Values estimated by a neural network for real and hypothetical materials:

compound & symmetry & theory & remark & result \\
\hline
Sm3BiO3 & C2/m & ML-r2SCAN & - & ΔH_f -3.02 eV/atom \\
YNaO2 & R-3m & ML-r2SCANh & - & electronic dielectric constant 3.21 \\
CrPtSi & Pnma & ML-PBEsol & - & shear modulus G 74 GPa \\
amorphous As94Ti6 oxide & - & ML-r2SCAN & a learned potential made the glass & E_form -1.85 eV/atom \\
NiAl(110)/ML h-BN contact & - & ML-r2SCAN+rVV10 & - & unrelaxed work of separation W_sep 0.30 J/m^2 \\
AlAs/Ga0.4375In0.5625P interface grown on GaAs(001) & - & ML-HSE06 + SOC & this method failed a lab check & CBM of In0.5625Ga0.4375P relative to AlAs -0.02 eV \\
monolayer SnO on IrO2(110) & - & ML-r2SCAN+rVV10 with HSE06 band edges & this method failed a lab check & n-type Schottky barrier 2.24 eV \\
β-Ga2O3/β-AlGaO3 interface grown on β-Ga2O3(010) & - & an ML model of a dielectric-dependent hybrid + SOC & this method failed a lab check & CBM of β-AlGaO3 relative to β-Ga2O3 1.07 eV \\
orthorhombic HfSi2(001) contact on monoclinic InGa3N4(010) [wurtzite (11-20)] & - & ML-r2SCAN+rVV10 with HSE06 band edges & this method failed a lab check & n-type Schottky barrier 0.06 eV \\
amorphous Ge22La8Se49S21 & - & ML-r2SCAN+D3 & a learned potential made the glass & predicted band gap excluding tail states 1.92 eV \\
Ga0.9375In0.0625As/Al0.75In0.25P interface grown on Ge(110) & - & ML-HSE06 + SOC & this method failed a lab check & CBM of In0.25Al0.75P relative to In0.0625Ga0.9375As 0.08 eV \\
tetragonal Zr5Te4(100) contact on rhombohedral RbLuSe2(0001) & - & ML-r2SCAN+rVV10 with HSE06 band edges & this method failed a lab check & n-type Schottky barrier 2.65 eV \\
glassy Ge-Te-As-Si-Sb (24 at.% Te, 24 at.% As, 15 at.% Si and 7 at.% Sb, balance Ge) & - & ML-r2SCAN+D3 & a learned potential made the glass & E_form 0.06 eV/atom \\
thio-LISICON Li4GeS4 & - & ML-r2SCAN & - & static dielectric constant κ 9.1 \\
NbCo3(1 0 0) surface & Pm-3m & ML-r2SCAN & - & work function Φ 4.42 eV \\
glassy Te-Ge-Ga (40 at.% Ge and 6 at.% Ga, balance Te) & - & ML-r2SCAN+D3 & a learned potential made the glass & predicted band gap excluding tail states 0.98 eV \\